Machine-learning estimates, not calculations

- SiC (space group P63mc, #186), ruthenium interstitial migration, 4H, net charge +4: ML-predicted r2SCAN migration barrier 2.86 eV